AlRh<sub>4</sub>Ir<sub>3</sub>In<sub>2</sub>Sn<sub>2</sub>Bi<sub>2</sub>Te (Imm2) was studied in ML-HSE06, where its predicted band gap equals 0.00 eV. Within ML-HSE06, CaSnTe<sub>2</sub> (P4/nmm) is found to have a predicted band gap of 0.82 eV. Within ML-DD-RSH-CAM with spin-orbit coupling, Hf<sub>2</sub>TiGeO<sub>8</sub> (P-1) is found to have a predicted band gap of 5.53 eV. Within ML-HSE06, BaHg3Se4 (P3121) is found to have a predicted band gap of 1.92 eV. Within ML-HSE06, ZnSn<sub>2</sub>Bi (Pmma) is found to have a predicted band gap of 0.00 eV. Within ML-DD-RSH-CAM with spin-orbit coupling, calcium pyroniobate (C2/m) is found to have a predicted band gap of 7.73 eV. ZnSnSi2O6 (P1) was studied in ML-HSE06, where its predicted band gap equals 4.26 eV. C<sub>6</sub>H<sub>5</sub>K<sub>2</sub>VO<sub>7</sub> (R-3m) was studied in ML-HSE06, where its predicted band gap equals 3.11 eV. Mg<sub>3</sub>FeP<sub>8</sub>O<sub>16</sub> (P1) was studied in ML-HSE06, where its predicted band gap equals 3.37 eV. Ca<sub>3</sub>Sb<sub>4</sub>OsPd (Pnma) was studied in ML-HSE06, where its predicted band gap equals 0.00 eV. Ba<sub>3</sub>ScN<sub>3</sub> (C2/m) was studied in ML-HSE06, where its predicted band gap equals 1.84 eV. Within ML-HSE06, RbAg2AuS2 (C2/m) is found to have a predicted band gap of 2.44 eV. Within ML-HSE06, SrTaNbV<sub>2</sub>O<sub>11</sub> (Cm) is found to have a predicted band gap of 3.87 eV. Within ML-HSE06, Tc<sub>16</sub>H<sub>10</sub>CaN<sub>4</sub>O<sub>2</sub> (P-1) is found to have a predicted band gap of 0.00 eV. Within ML-HSE06+D3, GeCl4 (P212121) is found to have a predicted band gap of 5.46 eV. Within ML-HSE06, Sr<sub>3</sub>Co<sub>3</sub>N<sub>5</sub> (P-1) is found to have a predicted band gap of 1.25 eV. Within ML-HSE06, SiNi2Bi2Se7 (C2/c) is found to have a predicted band gap of 1.35 eV. Na<sub>2</sub>CaP<sub>6</sub>Se<sub>8</sub> (P1) was studied in ML-HSE06, where its predicted band gap equals 2.51 eV. Si2H4C3 (I-43m) was studied in ML-HSE06 with spin-orbit coupling, where its predicted band gap equals 4.86 eV. Within ML-HSE06, ordered Cd<sub>0.5</sub>Hg<sub>0.5</sub>Se<sub>0.5</sub>S<sub>0.5</sub> (Pca2<sub>1</sub>) is found to have a predicted band gap of 0.92 eV. BeSc<sub>2</sub>GeS<sub>6</sub> (P2<sub>1</sub>/c) was studied in ML-DD-r2SCANH with spin-orbit coupling, where its predicted band gap equals 2.81 eV. Within ML-HSE06, CsGdZnSe<sub>3</sub> (Cmcm) is found to have a predicted band gap of 3.13 eV. Gd<sub>12</sub>Ta<sub>3</sub>VO<sub>28</sub> (C2/m) was studied in ML-HSE06, where its predicted band gap equals 3.36 eV. Within ML-HSE06, C<sub>15</sub>H<sub>10</sub>ClNO<sub>4</sub>Os (P-1) is found to have a predicted band gap of 3.19 eV.